Rough figures, taken from calculations and perturbed at random

| Crystal | Symmetry | Case | Theory | Remark | Result |
|---|---|---|---|---|---|
| Ga2O3 | - | B(i), q = +3, β-phase | approximate HSE06 | - | diffusion barrier (along [0 1 0]) 1.23 eV |
| SiC | - | interstitial He atom, q = 0, 4H | approximate HSE06 | - | migration barrier (within the (0 0 1) plane) 1.95 eV |
| SiGe, ordered as zinc blende (the real alloy is random) | - | W interstitial in charge state 0 | approximate HSE06 | At the highest saddle the closed shell isn't the lowest electronic state; If the spin changes on the way, to 2 unpaired electrons, the barrier in r2SCAN could be as low as 2.16 eV; If the spin changes on the way, to 2 unpaired electrons, the barrier in HSE06 could be as low as 2.18 eV; If the spin changes on the way, to 4 unpaired electrons, the barrier in r2SCAN in the smaller cell could be as low as 2.20 eV | kinetic barrier to long-range diffusion (in all three dimensions) 2.56 eV |
| ZrO2 | P21/c | migration of interstitial Ag, monoclinic, charge +2, unpaired electrons: 1 | approximate r2SCAN | - | migration enthalpy (in all three dimensions) 2.7 eV |
| Si | - | Be(i) in charge state +2, diamond-cubic | approximate r2SCAN | The lowest form's or the saddle's largest moves, in the smaller cell and then in HSE06, add up to over 0.8 Å, so HSE06's value is less sure | rate-limiting migration barrier (in all three dimensions) 0.21 eV |
| β-silicon nitride | - | vanadium hopping between interstitial positions, doubly positive, unpaired electrons: 3 | approximate r²SCAN | - | migration barrier (along [0 0 1]) 0.87 eV |
| hexagonal La2O3 | - | -3 state of Al(La) diffusing via V(La) | approximate r2SCAN | The lowest form's or the saddle's largest moves, in the smaller cell and then in HSE06, add up to over 0.8 Å, so HSE06's value is less sure | kinetic barrier to long-range diffusion (within the (0 0 1) plane) 1.76 eV |
| LaAlO3 | R-3c | tantalum migration by the interstitial mechanism, rhombohedral, charge +5 | approximate r2SCAN | In r2SCAN a form with the displaced host atom further from the guest, or the host further rearranged, lies up to 0.7 eV below the lowest compact form | activation energy for migration (in all three dimensions) 4.42 eV |
| fcc Ag | - | interstitial He atoms | approximate r2SCAN | - | migration barrier (in all three dimensions) 0.8 eV |
| MgO | Fm-3m | +4 state of interstitial Zr, rock-salt | approximate r2SCAN | 1 of the search's elastic bands or relaxations gave no result, which could hide a lower path; r2SCAN's barrier changed by -0.43 eV from the smaller supercell to the larger, so it may not be converged in the cell's size | migration energy (in all three dimensions) 4.35 eV |
| litharge-type SnO | - | Co in interstitial configuration in the +1 charge state, unpaired electrons: 2 | approximate HSE06 | - | migration energy (within the (0 0 1) plane) 0.62 eV |
| Ir | Fm-3m | Ta_Ir–V_Ir complex, fcc | approximate r2SCAN | - | activation energy for migration (in all three dimensions) 2.84 eV |
| GaN | P63mc | S_N–V_N complex [+2], wurtzite | approximate r2SCAN | The guest and the vacancy have formal charges of one sign, so they may repel, and be kept together only by the definition | migration barrier (within the (0 0 1) plane) 4.35 eV |
| SnO2 | - | N substituting O and migrating via a O vacancy carrying total charge +1, rutile | approximate r2SCAN | - | activation energy for migration (along [0 0 1]) 2.09 eV |
| WSe2 | P63/mmc | Zn(i) in the 0 charge state, bulk 2H | approximate r2SCAN | - | rate-limiting migration barrier (within the (0 0 1) plane) 0.87 eV |
| Y2O3 | - | diffusing Ar interstitials carrying total charge 0, bixbyite | approximate r2SCAN | - | migration barrier (in all three dimensions) 1.81 eV |
| TiSi2 | - | substitutional Cr on the Ti sublattice diffusing with a Ti vacancy, C54 | approximate r2SCAN | - | migration barrier (along [0 1 1]) 4.26 eV |
| AlN | - | -2 state of O_i, wurtzite | approximate HSE06 | - | activation energy for migration (within the (0 0 1) plane) 1.07 eV |
| TaN | - | substitutional Re on the Ta sublattice diffusing with a Ta vacancy, WC-type | approximate r2SCAN | - | migration barrier (within the (0 0 1) plane) 3.65 eV |
| InP | - | Sb in interstitial configuration with charge +1, zinc-blende | approximate r2SCAN | - | hopping barrier for long-range diffusion (in all three dimensions) 0.94 eV |
| GaSb | - | Ti on Ga moving with a neighbouring V_Ga, q = -2, zinc-blende | approximate HSE06 | - | migration barrier (in all three dimensions) 1.55 eV |
| α-quartz SiO2 | - | Sb_int with charge -1 | approximate r2SCAN | r2SCAN's barrier changed by +0.34 eV from the smaller supercell to the larger, so it may not be converged in the cell's size; The lowest form's or the saddle's largest moves, in the smaller cell and then in HSE06, add up to over 0.8 Å, so HSE06's value is less sure | migration energy (along [0 0 1]) 1.03 eV |
| GeO2 | - | diffusing Zr interstitials, q = +4, rutile | approximate r2SCAN | In r2SCAN a form with the displaced host atom further from the guest, or the host further rearranged, lies up to 0.6 eV below the lowest compact form | kinetic barrier to long-range diffusion (in all three dimensions) 2.1 eV |
| HfSiO4 | I41/amd | interstitial F atom in charge state -1, zircon-type | approximate r2SCAN | - | migration barrier (along [0 0 1]) 0.43 eV |
| cubic BN | - | Br(i) carrying total charge -1 | approximate HSE06 | - | long-range migration barrier (in all three dimensions) 3.96 eV |
| TiO2 | I41/amd | Br on interstitial sites in the +1 charge state, anatase | approximate r2SCAN | - | rate-limiting migration barrier (in all three dimensions) 0.69 eV |
| InGaAs2 | P-4m2 | diffusing Zr interstitials with charge +2, ordered zinc-blende | approximate r2SCAN | - | hopping barrier for long-range diffusion (within the (0 0 1) plane) 1.37 eV |
| ZnSe | F-43m | Mg migration by the interstitial mechanism, zinc-blende, charge +2 | approximate r2SCAN | - | migration enthalpy (in all three dimensions) 1.25 eV |